Learned estimates of DFT results for materials that may not exist (not calculations).

Formula; Space group; System; Method; Surface energy [J/m2]
magnesium indium selenide (MgIn₂Se₄); Pnma; (101) surface plane; ML-r²SCAN; 0.4
CaSiO3; Pm-3m; (211) surface; ML-r²SCAN+rVV10; 1.3
AgAu₃Zn₄; R-3m; (01-15) surface plane; ML-r²SCAN; 1.0
Cs2Li2USe4; C2/m; (010) surface; ML-r²SCAN; 0.4
Sc₂Al₂Ge₃; C2/m; (001) surface plane; ML-r²SCAN; 0.8
C₁₀H₃Cl₆NO; P2₁; (100) surface plane; ML-r²SCAN; 0.0
Mg₂MoNi₉; R3m; (0001) surface plane; ML-r²SCAN; 1.9
Ac₃CrH₄S₅; Pnma; (120) surface plane; ML-r²SCAN; 0.6